Estimates, from a fitted model

# ML-estimated volume per atom V₀ [Å³]; ML-estimated thermal conductivity [W/mK]
Rb3Cu2F7 | 16.00, 1.52
SrSnMoWO7 | 14.35, 2.03
Ag3Na3In2H12 | 13.07, 1.23
Ca5C2I9 | 35.0, 0.96
Sr2ScO3MnAs | 16.47, 2.40
K3GaS3 | 28.2, 1.28
GdTa3O9 | 12.29, 2.35
Mn2GaIr | 13.83, 8.2
Sm2Ni12P7 | 12.78, 4.46
Ce2Al6Si4Pd | 19.57, 18.3
CrCl6 | 26.1, 1.27
Eu6Ba8OF32 (#148) | 16.31, 2.15
NdCa0.01Co0.99O3 | 10.71, 4.52
Cs2SrTa6Cl18 | 25.4, 1.09
HoInSb2O6 | 15.18, 1.81
Cu5SiCl6O4 | 17.67, 2.06
FeH8Al2F5 | 8.42, 3.24
K3GaAs2 | 32.1, 1.29
Ag7S4 | 18.97, 0.433
La2Pt2O7 | 13.21, 5.3
Sr3(CdSb2)2 | 31.7, 0.99
CuH4Pb2(BrSe2)2 | 21.3, 0.71
Na4Sm2Ge4O13 | 14.16, 2.24
NiH6C2 | 7.91, 10.9